Rough figures, taken from calculations and perturbed at random

Task: estimate the approximate r2SCAN result for Sc on the Ti site paired with a Ti vacancy [-5] in anatase TiO2 (remark: The guest and the vacancy have formal charges of one sign, so they may repel, and be kept together only by the definition).
Answer: diffusion barrier (within the (1 0 -1) plane) 2.6 eV

Task: estimate the approximate r2SCAN result for interstitially diffusing Be carrying total charge +2 in GaSb (F-43m) (zinc-blende) (remark: r2SCAN's barrier changed by +0.40 eV from the smaller supercell to the larger, so it may not be converged in the cell's size).
Answer: energy barrier for diffusion (excluding formation) (in all three dimensions) 0.76 eV

Q: What does approximate HSE06 give for Ga migration by the interstitial mechanism in SnO2 (P42/mnm) (rutile, charge +3)?
A: The migration barrier (along [0 0 1]) is 0.32 eV.

Q: What does approximate r2SCAN give for diffusing Sn interstitials [+2] in AlAs (F-43m) (zinc-blende)?
A: The migration energy (in all three dimensions) is 0.86 eV.

Task: estimate the approximate HSE06 result for P_int in the +5 charge state in Ga2O3 (β-phase) (remark: In r2SCAN a form with the displaced host atom further from the guest, or the host further rearranged, lies up to 0.2 eV below the lowest compact form).
Answer: activation energy for migration (along [0 1 0]) 2.02 eV

Task: estimate the approximate r2SCAN result for the -2 state of Al-site Sn with an adjacent Al vacancy in α-Al2O3 (remark: 1 of the search's elastic bands or relaxations gave no result, which could hide a lower path).
Answer: migration barrier (within the (0 0 1) plane) 2.6 eV

Q: What does approximate HSE06 give for interstitial Mo atoms carrying total charge +2 in YF3 (orthorhombic, unpaired electrons: 2)?
A: The migration energy (along [0 1 0]) is 1.83 eV.

Task: estimate the approximate HSE06 result for Ti on interstitial sites [+2] in HfSiO4 (zircon-type, unpaired electrons: 2).
Answer: long-range migration barrier (along [0 0 1]) 0.85 eV

Q: What does approximate HSE06 give for migration of interstitial Zn in BN (F-43m) (zinc-blende, charge +2)?
A: The kinetic barrier to long-range diffusion (in all three dimensions) is 1.8 eV.

Task: estimate the approximate HSE06 result for migration of interstitial Fe in Y2O3 (Ia-3) (bixbyite, charge +3, unpaired electrons: 5).
Answer: hopping barrier for long-range diffusion (in all three dimensions) 1.21 eV

Task: estimate the approximate HSE06 result for sulfur migration by the interstitial mechanism in SiC (P63mc) (4H, charge +2, unpaired electrons: 2) (remark: The search reached its limit of time before it had tried every likely hop, so a lower path is likelier than usual; In r2SCAN, with 0 unpaired electrons, a form that isn't compact lies up to 1.0 eV below the one that the barrier counts from; In r2SCAN, in the spin of this record, a form with the displaced host atom further from the guest, or the host further rearranged, lies up to 0.4 eV below the lowest compact form; If the spin changes on the way, to 0 unpaired electrons, the barrier in r2SCAN could be as low as 2.37 eV; If the spin changes on the way, to 0 unpaired electrons, the barrier in HSE06 could be as low as 2.30 eV).
Answer: kinetic barrier to long-range diffusion (within the (0 0 1) plane) 2.96 eV

Q: What does approximate r2SCAN give for Br in interstitial configuration, q = -1 in HfO2 (monoclinic) (remark: The r2SCAN search in 240 sites also met a path whose top is at only about 1.2 eV)?
A: The activation energy for migration (within the (1 0 0) plane) is 1.14 eV.

Task: estimate the approximate r2SCAN result for F(i)(-1) in zinc-blende ZnSe.
Answer: migration barrier (in all three dimensions) 1.4 eV